Zn$_{3}$P$_{2}$Se$_{6}$ in R3, no. 146, P antisite on the Zn site; ML-hybrid DFT (HSE06) (remark: further charges may be stable); (0/1+) donor level above the valence band 1.1 eV
RhCoAl$_{6}$S$_{12}$ in P2$_{1}$/m, no. 11; ML-hybrid DFT (HSE06); ε$_{∞}$ 6.5
InScK$_{2}$I$_{6}$ in R3, no. 146; ML-r²SCAN+rVV10; conduction-band effective mass 3 m0
RuAl(110)/monolayer MoTe$_{2}$; ML-r²SCAN+rVV10; unrelaxed work of adhesion 1.5 J/m^2
Cs2Na4YGa3Sb8 in P42/mnm; ML-hybrid DFT (HSE06); predicted energy band gap 0.8 eV
CsSi$_{3}$As$_{3}$(0001) surface in P$\bar{3}$, no. 147; ML-DFT (r2SCAN); VBM depth below vacuum 2.4 eV
Bi$_{3}$Au$_{2}$Sr$_{2}$ in Cmcm, no. 63; ML-DFT (r2SCAN); Drude plasma frequency calculated with r2SCAN 3.0 eV
CdCs$_{2}$Si in Cmcm, no. 63; ML-DFT (r2SCAN); effective mass of a hole (m*$_{h}$) 1.4 m0